According to an ML model of a dielectric-dependent hybrid with spin–orbit coupling, the β-AlIn0.25Ga0.75O3/β-(In0.125Ga0.875)2O3 heterojunction grown on β-Al1.25In0.5Ga0.25O3(010) (remark: this method failed a lab check) has a valence band offset Ev(β-AlIn0.25Ga0.75O3) − Ev(β-In0.25Ga1.75O3) of -0.05 eV. At the ML-r2SCAN and HSE06 level, the strontium thulium oxide SrTm2O4 in Pnma, no. 62 shows a static dielectric constant of 16.7. At the ML model of a dielectric-dependent hybrid with spin–orbit coupling level, La0.5Bi0.5ScO3/NaSbO3 on NaTa0.5Sb0.5O3(001) (remark: this method failed a lab check) shows a conduction band offset Ec(NaSbO3) − Ec(La0.5Bi0.5ScO3) of -1.87 eV. According to ML-r2SCAN, C12H19N3O5 in C2 has a conduction-band effective mass of 8.8 m₀. According to ML-r2SCAN and r2SCAN+rVV10, the cesium cadmium arsenide CsCdAs in P4/nmm, no. 129 has a static dielectric constant of 14.9. At the ML-r2SCAN level, Be3Ti deposited on amorphous HfSiO4, with 2 interfacial O atoms per nm² (remark: a learned potential made the glass) shows a work of adhesion Wad for rigid separation of 2.43 J/m^2. At the ML-r2SCAN+rVV10 level, amorphous La97Ba3 oxide (remark: a learned potential made the glass) shows a material density of 6.15 g/cm^3. At the ML-r2SCAN level, Sr12ScMn3Al2Si5 in P4mm, no. 99 shows a G of 21.6 GPa. At the ML-PBEsol with spin–orbit coupling level, AlSb2Te4 in R-3m, no. 166 shows a bulk resistivity at room temperature of 110 μΩ·cm. At the ML-r2SCAN+U and HSE06 level, the nickel chromium oxide Ni3Cr2O6 in C2/m, no. 12 shows a static dielectric constant of 10.3. At the ML-r2SCAN level, crystalline Ta3Hf deposited on amorphous ZrO2 (remark: a learned potential made the glass; this method failed a lab check) shows an effective work function (EWF) of 3.65 eV. At the ML-r2SCAN level, Y6CdTl5 in Cmmm shows a plasma frequency of 3.14 eV. According to ML-r2SCAN, the (1 1 1) face of Cs2AgSbCl6 (cesium silver antimony chloride) in Fm-3m, no. 225 has a surface energy γ of 0.17 J/m^2. According to ML-r2SCAN, Bi3Mn on amorphous HfO2 (remark: a learned potential made the glass) has a work of adhesion Wad for rigid separation of 0.21 J/m^2. According to ML-r2SCAN, Sr6Al6As5P7 in I-4m2 has a formation energy of -0.96 eV atom⁻¹. According to ML-r2SCAN+rVV10 with HSE06 band edges, hexagonal Ti2GaC (0001)/orthorhombic AlTaO4 (010) (remark: this method failed a lab check) has a Schottky barrier height for electrons of 0.40 eV. According to ML-r2SCAN, Cs4BiB3O8 in P-31c, no. 163 has a static dielectric constant of 11.2. According to ML-r2SCAN, Cu2SbVS4 in P-6m2, no. 187 has a plasma frequency of 1.67 eV. At the ML-HSE06 level, K2FrScCl6 in R3 shows an estimated band gap of 5.80 eV. At the ML-r2SCAN level, the SrPd(SO4)2(3-1-21) surface in R-3, no. 148 shows an ionization energy of 7.04 eV. At the ML-r2SCAN level, the barium molybdenum oxide Ba2MoO5 in Pnma, no. 62 shows a lattice contribution to the thermal conductivity at 300 K (directional average, single isotope per element, r2SCAN + BTE) of 1.43 W m-1 K-1. According to an ML model of the study of adsorption in HSE06+D4 (starting from r2SCAN's structures), the Ba4Be4In4CO16(0 1 0) surface in P1, no. 1 has an adsorption energy ΔE_F calculated with HSE06+D4 of 0.17 eV. At the ML-r2SCAN+rVV10 level, the potassium calcium cobalt germanide K2Ca3Co8Ge8 in I4/mmm, no. 139 shows a formation energy of -0.28 eV atom⁻¹. According to ML-PBEsol, GaPtSi2Sc in P4/mmm, no. 123 has a formation energy of -0.64 eV atom⁻¹. According to ML-r2SCAN, the (2 0 1) face of Sc4Pd5Pt intermetallic in C2/m, no. 12 has a work function Φ of 3.75 eV. According to ML-r2SCAN+rVV10 with HSE06 band edges, the HfSiO4 (101)/Os (0001) interface has a Schottky barrier height for electrons of 3.99 eV. According to ML-HSE06, a Cl substitutional on S in silver niobium sulfide Ag3NbS4 in P-43m, no. 215 (remark: further charges may be stable) has an acceptor level (-1/0) above Ev of 2.07 eV. According to ML-r2SCAN, TbHf15Ta16Ga16 intermetallic in P-3m1, no. 164 has a compression modulus of 148 GPa. At the ML-r2SCAN level, the (0001) surface of WCr7 in R-3m shows a work function Φ of 4.17 eV. According to ML-r2SCAN, the cobalt ruthenium aluminum silicide CoRuAlSi in Pmmm, no. 47 has a bulk resistivity at room temperature of 6.4 μΩ·cm. At the ML-r2SCAN level, FeSiNi2Ir2Pt in Ima2, no. 46 shows a plasma frequency of 3.10 eV. At the ML-r2SCAN+rVV10 level, the PtSi (011)/Rh (001) interface (remark: this method failed a lab check) shows a work of separation W_sep of 4.19 J/m^2.